Provenance: each value below was estimated by a machine-learned model emulating the named method, and none was calculated or measured. Some random noise has been added.

For reference, the ML-estimated r2SCAN+rVV10 work of separation (relaxed separated slabs minus the joined interface, per unit area, with the impurity on its preferred side) for the Co(0001)-on-rutile-type TiO2(101) interface carrying 2.7 C atoms per square nanometre (remark: this method failed a lab check: a work of adhesion's change between two substrates) is 1.1 J/m2.
The value we adopt for the ML-estimated r2SCAN+rVV10 impurity-modified work of separation of Ni(001)/X2 oxyorthosilicate-type Y2SiO5(-111) with a sheet density of 7.9e14 B atoms per cm² between film and substrate (remark: this method failed a lab check: a work of adhesion's change between two substrates) is 1.6 J/m2.
Q: What is the ML-estimated HSE06 pair binding strength (energy by which the neutral pair lies below its separate neutral constituents) for Pt substituting for Ge adjacent to a single Al atom replacing Si in SiGe? A: about 0.3 eV.
In this work, the binding energy (energy released when two neutral defects form a neutral pair) for substitutional Ru on the Ge site and the Mn_i defect in adjacent positions in the SiGe, ordered as zinc blende (the real alloy is random) lattice at the ML-estimated HSE06 level is 1.7 eV.
In ML-estimated HSE06, the defect-defect binding energy associated with the Zn_i defect as a nearest neighbour of Se on a host lattice site in germanium (remark: all defects neutral) is 1.71 eV.
With ML-estimated r2SCAN, the separation energy per unit area (after relaxation, impurity kept on the side that minimizes the energy) for Cd(0001) on B-ended aluminium diboride-type AlB2(0001) with 3.7 atoms of S per square nanometre where the two meet (remark: not checked against measurements) is 0.6 J/m².
For reference, the ML-estimated HSE06 binding energy (neutral pair relative to its separate neutral parts, positive if bound) for a defect pair in SiGe, ordered as zinc blende (the real alloy is random) with Y occupying one Ge site next to an interstitial Sc atom is 2.6 eV.
Entry for the Pb(001)/FeSi-type RhSi(110) stack with 8.6 Cl atoms per square nanometre between the layers (remark: this method has passed no lab check, and failed one on pairs that react): ML-estimated r2SCAN+rVV10 separation energy per unit area (after relaxation, impurity kept on the side that minimizes the energy) = about 0.7 J/m2.
The minimum segregation energy (interface minus semiconductor interior, at the most favourable site) that ML-estimated r2SCAN assigns to an extra C atom between lattice sites at the boundary between Ge(111) and a film of MoAl5 (remark: an idealized interface) is -2.67 eV.
Method: ML-estimated r2SCAN; property: segregation energy (final minus initial energy as the dopant leaves the semiconductor interior for the best interface site); structure: a single O interstitial located at the Si(001)/WSi2 boundary (remark: an idealized interface); value: -0.62 eV.
Density functional theory with ML-estimated r2SCAN+rVV10 puts the interfacial work of separation (both surfaces relaxed, impurity retained by the one that binds it more strongly) for β-gallia-type Al2O3(100) covered first with Si at an areal density of 5.1 nm^-2 and then with RuAl(110) (remark: this method failed a lab check: a work of adhesion's change between two substrates) at 0.3 J/m².
The predicted bulk-to-interface segregation energy for Sc at an interstitial site sitting between the Zn film and the Ge(001) surface (remark: an idealized interface), using ML-estimated r2SCAN, is -2.61 eV.
The ML-estimated r2SCAN prediction for the segregation energy (minimum dopant energy over interface sites minus its energy within the semiconductor) of one Sb atom in place of a host Si atom at the interface of Pt2Sn3 (relaxed from COD 1522860) on Si(001) (remark: an idealized interface) is -1.6 eV.
For a system consisting of an interface holding F impurities at 5.2e14 cm⁻² between Ag(001) and Al-ended Ti2AlC(0001) (211 MAX structure) (remark: not checked against measurements), the ML-estimated r2SCAN relaxed adhesion energy (work per area to split the interface, minimized over which surface keeps the impurity) is 0.97 J/m².
We consider a complex of substitutional Zr and one Cl atom in place of a host Ge atom at nearest-neighbour separation in germanium, for which the ML-estimated HSE06 neutral complex binding energy is 2.5 eV.
Method: ML-estimated r2SCAN; property: work of separation after relaxation; structure: an overlayer of In(101) on VN(001) (rock salt structure) with 1.4e15 atoms/cm² of Si at the buried interface (remark: not checked against measurements); value: 0.9 J/m2.
The predicted segregation energy (dopant energy at the best interface site minus that inside the semiconductor) for the amorphous Al0.6Si0.4O1.7/Si(001) interface with a substitutional Te atom (remark: an idealized interface; a learned potential made the glass), using ML-estimated r2SCAN, is -1.0 eV.
